Provenance: each value below was estimated by a machine-learned model emulating the named method, and none was calculated or measured. Some random noise has been added.

With exchange and correlation described by ML-predicted HSE06, the defect-pair binding energy (all species neutral, positive for attraction) for the Sr_Si substitutional defect and one H atom in place of a host Si atom in adjacent positions in the silicon lattice is 3.6 eV.
Method: ML-predicted HSE06; property: pair binding energy (neutral charge states, negative if unbound); structure: the first-neighbour pair formed by Ni on the Si sublattice and a single Y atom replacing Si in silicon; value: 2.1 eV.
Modelling SiGe (F-43m) with substitutional Se on the Ge site sitting right next to Ga occupying one Si site with ML-predicted HSE06, one finds that the association energy (energy released on pairing, with all species neutral) is 2.18 eV.
For an interstitial Li atom added to the AlV complex in silicon (remark: all defects neutral), the ML-predicted HSE06 incremental interstitial binding energy is 1.2 eV.
For a single In4V defect in germanium with interstitial Cr attached (remark: all defects neutral), we find the ML-predicted HSE06 stepwise interstitial binding energy to be 1.52 eV.
The pair binding strength (energy by which the neutral pair lies below its separate neutral constituents) that ML-predicted HSE06 assigns to substitutional La paired with Nb at a site normally held by Ge at nearest-neighbour distance in germanium is 2.8 eV.
With the ML-predicted HSE06 functional, the pairwise binding energy for a pair of adjacent defects in Ge comprising an interstitial F atom and an extra Cl atom between lattice sites (remark: all defects neutral) works out to 1.06 eV.
Property: neutral-interstitial binding energy; system: the Pt_i defect attached to a complex of one vacancy and one Sn on adjoining lattice sites in Si; ML-predicted HSE06 value: 4.1 eV.
For the binding energy (drop in energy from two distant neutral defects to one neutral pair) for Pt at an interstitial site with an interstitial Au atom as its nearest neighbour in silicon, the ML-predicted HSE06 value is 1.23 eV.
Turning to the dopant-decorated vacancy SAl2V in silicon, the ML-predicted HSE06 overall cluster binding energy (all species neutral, positive when more stable than the fully separated parts) amounts to 5.5 eV.
System: Nb occupying one Si site as a nearest neighbour of one F atom in place of a host Si atom in SiGe (F-43m); functional: ML-predicted HSE06; defect binding energy (pair and separate parts all uncharged, positive means bound): 1.90 eV.
In the case of a complex of Ga occupying one Ge site and one C atom in place of a host Ge atom at nearest-neighbour separation in germanium, the association energy (energy released on pairing, with all species neutral) from ML-predicted HSE06 is 0.4 eV.
In the case of the Co_i defect and Ru at a site normally held by Ge on neighbouring sites in SiGe, ordered as zinc blende (the real alloy is random), the pair stabilization energy (energy saved by combining two neutral defects into a neutral complex) from ML-predicted HSE06 is 1.4 eV.
Our ML-predicted HSE06 estimate of the pair stabilization energy (energy saved by combining two neutral defects into a neutral complex) for Y occupying one Ge site in the first coordination shell of one Hf atom in place of a host Ge atom in SiGe (F-43m) is 1.5 eV.
